Estimated by a model fitted to DFT

| compound | functional | remark | work of separation [J/m²] |
|---|---|---|---|
| cubic LaNi₂(111) deposited on orthorhombic FeAl₃Si₂(001) | ML-estimated r2SCAN+rVV10 | - | 2.89 |
| F-43m SiGe(110) on Pbcn BiVO4(010) | ML-estimated r2SCAN+rVV10 | - | 1.27 |
| rhombohedral Ti₅Al₂C₃(0001) deposited on cubic ZrB₁₂(110) | ML-estimated r2SCAN+rVV10 | - | 5.53 |
| cubic TaN(100) deposited on C49 ZrSi₂(021) | ML-estimated r2SCAN+rVV10 | - | 2.13 |
| P6/mmm AlB2(0001) on Fm-3m K2Pt(111) | ML-estimated r2SCAN+rVV10 | this method failed a lab check: work of separation | 0.8 |
| R-3m Ti5Al2C3(0001) on P63/mmc Ho(10-11) | ML-estimated r2SCAN+rVV10 | - | 2.92 |
| tetragonal AlInAs₂(100) [zincblende (110)] deposited on cubic CsF(100) | ML-estimated r2SCAN+rVV10 | - | 0.26 |
| P63/mmc Mo2GaC(0001) on Pmn21 Cu2CdGeS4(110) | ML-estimated r2SCAN+rVV10 | this method failed a lab check: work of separation | 2.75 |
| fcc Ni(111) deposited on cubic YSb(100) | ML-estimated r2SCAN+rVV10 | - | 2.42 |
| P4/mmm TaRu(101) on F-43m BeTe(110) | ML-estimated r2SCAN+rVV10 | this method failed a lab check: work of separation | 1.74 |
| fcc Cu(100) deposited on α-Ti₂Se(100) | ML-estimated r2SCAN+rVV10 | - | 2.97 |
| cubic ScPt₃(100) deposited on orthorhombic Ag₃AsS₄(010) | ML-estimated r2SCAN+rVV10 | this method failed a lab check: work of separation | 2.09 |
| cubic Hg₃S₂Cl₂(100) deposited on rhombohedral RbPrSe₂(101̄4) | ML-estimated r2SCAN+rVV10 | - | 0.77 |
| cubic V₃Ge(100) deposited on tetragonal Ti₅Se₄(110) | ML-estimated r2SCAN+rVV10 | - | 1.92 |
| I-42d MgGeP2(001) on R-3m CuInO2(11-20) | ML-estimated r2SCAN+rVV10 | - | 1.36 |
| cubic ZnSe(110) deposited on orthorhombic antiperovskite Sr₃SiO(001) | ML-estimated r2SCAN+rVV10 | - | 1.22 |